# Predictions of a model fitted to DFT for possibly hypothetical materials (not first-principles results)

At the ML-DFT (r2SCAN) level, the Sc₃Si₅–Ga₂AsP(001) interface shows an areal energy density of the interface of 0.1 J/m^2.
According to ML-r2SCAN+rVV10, monolayer WSSe (Se side down) on ZrSiTe has a work per unit area to rigidly separate the interface of 0.3 J/m^2.